{"compound": "NdPS", "space_group": "Pnma", "system": "H interstitial defect", "method": "ML-r2SCAN with HSE06 band edges", "remark": "further charges may be stable; 4f levels left out", "charge-state transition level (0/1+) referenced to the VBM [eV]": 0.76}
{"compound": "SrHfO3", "space_group": "I4/mcm", "system": "O vacancy", "method": "ML-HSE06", "remark": "further charges may be stable", "charge-state transition level (0/1+) referenced to the VBM [eV]": 4.40}
{"compound": "Sr2NO6H3", "space_group": "P-62m", "system": "interstitial Sr", "method": "ML-HSE06", "remark": "further charges may be stable", "charge-state transition level (0/1+) referenced to the VBM [eV]": 3.30}
{"compound": "Ga2MgO4", "space_group": "P4122", "system": "N dopant on an O site", "method": "ML-HSE06", "remark": "further charges may be stable", "charge-state transition level (0/1+) referenced to the VBM [eV]": 1.27}
{"compound": "Zn2MgS3", "space_group": "Cc", "system": "S antisite on the Mg site", "method": "ML-DD-RSH-CAM", "remark": "further charges may be stable", "charge-state transition level (0/1+) referenced to the VBM [eV]": 1.35}
{"compound": "tetragonal garnet CaGeO3", "system": "W dopant on a Ge site", "method": "ML-HSE06", "remark": "further charges may be stable", "charge-state transition level (0/1+) referenced to the VBM [eV]": 4.02}
{"compound": "CrZnO4", "space_group": "P2/c", "system": "vanadium dopant on a Zn site", "method": "ML-HSE06", "remark": "further charges may be stable", "charge-state transition level (0/1+) referenced to the VBM [eV]": 2.07}
{"compound": "ZnLi4P2", "space_group": "P63mc", "system": "interstitial Li", "method": "ML-r2SCAN+rVV10 with HSE06 band edges", "remark": "further charges may be stable", "charge-state transition level (0/1+) referenced to the VBM [eV]": 1.70}
{"compound": "Ag2LiSbS4", "space_group": "F-43c", "system": "Li vacancy defect", "method": "ML-r2SCAN+rVV10 with HSE06 band edges", "remark": "further charges may be stable", "charge-state transition level (0/1+) referenced to the VBM [eV]": 0.18}
{"compound": "Sr7ZrB6O18", "space_group": "R-3", "system": "Ru dopant on a Zr site", "method": "ML-HSE06", "remark": "further charges may be stable", "charge-state transition level (0/1+) referenced to the VBM [eV]": 0.82}
{"compound": "GeSb4Se8", "space_group": "F-43m", "system": "F dopant on a Se site", "method": "ML-HSE06", "remark": "further charges may be stable", "charge-state transition level (0/1+) referenced to the VBM [eV]": 0.83}
{"compound": "V2ZrK2O8", "space_group": "P-3", "system": "Co dopant on a Zr site", "method": "ML-HSE06", "remark": "further charges may be stable", "charge-state transition level (0/1+) referenced to the VBM [eV]": 0.54}